At the ML-DD-RSH-CAM level, C_S in Li2GaAlS4 (space group I-4) (remark: further charges may be stable) shows a transition level above valence band (0/-1) of 2.82 eV.

At the ML-DFT (r2SCAN) level, glassy TiO2-TeO2 (molar ratio 79:21) (remark: a learned potential made the glass) shows a static dielectric constant of 28.1.

According to ML-r2SCAN with HSE06 band edges, the CoSi2/AlGaN2(000-1) interface (remark: this method failed a lab check) has an electron barrier of 0.74 eV.

At the ML-HSE06 with spin-orbit coupling level, Cs2AlInPo4 (space group Pmmn) shows a predicted band gap of 1.31 eV.

At the ML-r2SCAN+rVV10 level, TlSiSnF3 (space group P21/c) shows a predicted band gap of 1.54 eV.

At the ML-r2SCAN+rVV10 with HSE06 band edges level, 1L-ZrSe3 on a Mo(100) electrode (remark: this method failed a lab check) shows an electron barrier of 0.13 eV.

At the ML-r2SCAN+rVV10 level, K2TbNpSe4 (space group P2/m) shows a hole mass of 0.92 m_e.

According to ML-hybrid DFT (HSE06), P on Ga's site in Sr6GaSb3P8 (space group Pnnm) (remark: further charges may be stable) has a transition level above valence band (+1/0) of 0.59 eV.

According to ML-r2SCAN+rVV10, Rb2NaLi3As2 (space group Pm) has a hole mass of 0.98 m_e.

According to ML-DFT (r2SCAN), the (001) Sr3Cr2O6 surface (space group I4/mmm) has an ionization energy of 2.80 eV.

At the ML-r2SCAN+U level, CoOF3 (space group P21/m) shows a mean electron mass of 17.1 m_e.

According to ML-r2SCAN+rVV10, glassy Y2O3–WO3–P2O5–Al2O3 (26.1 mol% Y2O3, 50.7 mol% WO3, 17.2 mol% P2O5, 6 mol% Al2O3) (remark: a learned potential made the glass) has a Young's modulus of 57 GPa.

According to ML-DFT (r2SCAN), Cu2BS3 (space group Cmc21) has a mean linear thermal expansion at 300 K of 9.0 ppm/K.

At the ML-DFT (r2SCAN) level, the Al(V) alloy at 900 K shows a free energy of segregation to grain boundaries of -0.21 eV.

At the ML-DFT (r2SCAN) level, amorphous SiO2/HfO2 with a mixed-oxide dipole layer (75% Sm, 25% Zr) (remark: a learned potential made the glass; this method failed a lab check; the HfO2 is largely crystalline) shows a threshold shift of -0.396 V.

According to ML-r2SCAN+rVV10 with HSE06 band edges, H_i in Na3Cr2PuS6 (space group C2/m) (remark: further charges may be stable) has a transition level above valence band (+1/0) of 1.23 eV.